{"compound": "gallium telluride GaTe", "space_group": "P6₃/mmc", "system": "substitutional As on the Te site (As_Te), under the most favorable growth conditions for the defect", "method": "ML-r2SCAN+rVV10 with HSE06 band edges", "remark": "further charges may be stable", "formation energy (E_F = E_g/2) [eV]": 0.29}
{"compound": "Si₂B₇P₇", "space_group": "R3m", "system": "P vacancy (V_P)", "method": "ML-DD-RSH-CAM", "remark": "further charges may be stable", "(0/-) thermodynamic transition level above the valence band edge [eV]": 0.99}
{"compound": "Hf₃K₂SiH₂O₁₀", "space_group": "P1̄", "system": "temperature: 300", "method": "ML-r²SCAN", "isotopically pure average lattice thermal conductivity at room temperature (r2SCAN, BTE) [W/m·K]": 2.43}
{"compound": "calcium copper lead silicide Ca₂CuPbSi₂", "space_group": "Fmmm", "method": "ML-r²SCAN", "plasma frequency [eV]": 2.21}